{"formula": "Ba21ZrGe7NO39", "sg": "Pc, #7", "case": "point defect V_O", "xc": "ML-r²SCAN with HSE06 band edges", "remark": "further charges may be stable", "transition level ε(+/0) measured from the VBM [eV]": 1.02}
{"formula": "ordered AgScTe0.5S1.5", "sg": "C2, #5", "case": "point defect Te_Sc", "xc": "ML-HSE06", "remark": "further charges may be stable", "transition level ε(+/0) measured from the VBM [eV]": 0.76}
{"formula": "C10H14B2TlI4N2O4", "sg": "P-1", "case": "H vacancy", "xc": "ML-DD-RSH-CAM", "remark": "further charges may be stable", "transition level ε(+/0) measured from the VBM [eV]": 1.40}
{"formula": "SrCa2As2", "sg": "Pm-3m, #221", "case": "point defect Cr_As", "xc": "ML-HSE06", "remark": "further charges may be stable", "transition level ε(+/0) measured from the VBM [eV]": 0.48}
{"formula": "TaON", "sg": "C2/m", "case": "Se on O's site", "xc": "ML-r²SCAN with HSE06 band edges", "remark": "further charges may be stable", "transition level ε(+/0) measured from the VBM [eV]": 1.18}
{"formula": "As2Te3", "sg": "R-3m", "case": "Te on As's site", "xc": "ML-r²SCAN with HSE06 band edges", "remark": "further charges may be stable", "transition level ε(+/0) measured from the VBM [eV]": 0.53}
{"formula": "PbSn2O6", "sg": "C2/m, #12", "case": "point defect V_O", "xc": "ML-r²SCAN with HSE06 band edges", "remark": "further charges may be stable", "transition level ε(+/0) measured from the VBM [eV]": 1.75}
{"formula": "magnesium pyrovanadate (Mg2V2O7)", "sg": "P-1, #2", "case": "point defect Te_V", "xc": "ML-DD-RSH-CAM", "remark": "further charges may be stable", "transition level ε(+/0) measured from the VBM [eV]": 3.46}
{"formula": "Mg2Zn2TeSe3", "sg": "C2", "case": "Rh on Mg's site", "xc": "ML-r²SCAN+rVV10 with HSE06 band edges", "remark": "further charges may be stable", "transition level ε(+/0) measured from the VBM [eV]": 0.63}
{"formula": "Sr4N2Se", "sg": "Cmcm, #63", "case": "point defect Mo_Se", "xc": "ML-HSE06", "remark": "further charges may be stable", "transition level ε(+/0) measured from the VBM [eV]": 1.06}
{"formula": "KCo3O4", "sg": "P3121, #152", "case": "point defect H_i", "xc": "ML-r²SCAN with HSE06 band edges", "remark": "further charges may be stable", "transition level ε(+/0) measured from the VBM [eV]": 1.47}
{"formula": "ferroelectric orthorhombic hafnium oxide", "case": "point defect Fe_Hf", "xc": "ML-r²SCAN with HSE06 band edges", "remark": "further charges may be stable", "transition level ε(+/0) measured from the VBM [eV]": 1.04}